Machine-learning estimates, not calculations

Compound, Functional, Remark, Work of separation [J/m²]
rutile IrO2(110) on face-centered cubic Ni(111), estimated r2SCAN+rVV10, -, 2.67
cubic TiPtSn(110) on trigonal HfS2(0001), estimated r2SCAN+rVV10, -, 0.82
tetragonal CuAu(101) on hexagonal WC(10-10), estimated r2SCAN+rVV10, -, 2.75
tetragonal TiAl(101) on L12 ThRh3(111), estimated r2SCAN+rVV10, -, 4.46
NaCl-type NdTe(100) on orthorhombic Ti3B4(001), estimated r2SCAN+rVV10, -, 1.65
hexagonal MoN(10-10) on tetragonal FePt(100), estimated r2SCAN+rVV10, -, 3.96
hexagonal NbN(10-10) on PuBr3-type DyCl3(010), estimated r2SCAN+rVV10, this method failed a lab check: work of separation, 0.27
orthorhombic ZrPtGe(100) on TiSi2(001) [Cmcm], estimated r2SCAN+rVV10, -, 3.27
orthorhombic Zr2Se(010) on fcc Pd(111), estimated r2SCAN+rVV10, -, 4.12
cubic VN(100) on defect chalcopyrite ZnAl2Se4(001), estimated r2SCAN+rVV10, this method failed a lab check: work of separation, 0.93
half-Heusler VFeSb(110) on tetragonal BaTiO3(110), estimated r2SCAN+rVV10, -, 2.01
cubic Laves phase YPt2(100) on cubic LaNi2(100), estimated r2SCAN+rVV10, -, 3.68
R-3m PdCoO2(01-12) on I4/mcm CoSn2(101), estimated r2SCAN+rVV10, -, 1.7
β-MoTe2(001) on NaCl-type LaBi(100), estimated r2SCAN+rVV10, -, 0.53
P21/m MoTe2(001) on Pnma Ca2Ge(100), estimated r2SCAN+rVV10, this method failed a lab check: work of separation, 0.77
P63/mcm Zr5Si3(0001) on Pm-3m Ba3SnO(111), estimated r2SCAN+rVV10, -, 2.18
Im-3m W(110) on R-3m NaInS2(10-14), estimated r2SCAN+rVV10, this method failed a lab check: work of separation, 1.78
hexagonal ZrB2(0001) on orthorhombic AgCuS(010), estimated r2SCAN+rVV10, this method failed a lab check: work of separation, 3.22
Bi(0001) on Ta2Si(112) (CuAl2 structure), estimated r2SCAN+rVV10, "this method has passed no lab check, and failed one on pairs that react", 1.34
α-Al(100) on cubic CsCl(100), estimated r2SCAN+rVV10, this method failed a lab check: work of separation, 0.4
cubic TaN(100) on tetragonal CoSn2(100), estimated r2SCAN+rVV10, -, 1.47
fcc Au(100) on bcc Na(111), estimated r2SCAN+rVV10, -, 1.78
Chevrel-phase Mo3Te4(11-20) on orthorhombic FeAl6(111), estimated r2SCAN+rVV10, -, 0.84
C2/m NbSb2(001) on P-6m2 MoP(0001), estimated r2SCAN+rVV10, -, 3.96
α-Pt2Si(112) on fcc Pd(100), estimated r2SCAN+rVV10, -, 3.66
tetragonal MnIr(112) on fcc Co(100), estimated r2SCAN+rVV10, -, 4.29
bcc Li(111) on cubic FeNi3(100), estimated r2SCAN+rVV10, -, 2.65
rutile RuO2(100) on chalcopyrite-type CuPN2(101), estimated r2SCAN+rVV10, this method failed a lab check: work of separation, 2.47
monoclinic NbAs2(20-1) on orthorhombic GeS(100), estimated r2SCAN+rVV10, this method failed a lab check: work of separation, 0.6
SnSe(100) [Pnma] on trigonal Li2CeP2(0001), estimated r2SCAN+rVV10, -, 0.44
L21 Co2FeAl(110) on orthorhombic Y3Ge4(001), estimated r2SCAN+rVV10, -, 2.68
tetragonal MoO2(100) on hexagonal Pr(0001), estimated r2SCAN+rVV10, -, 3.22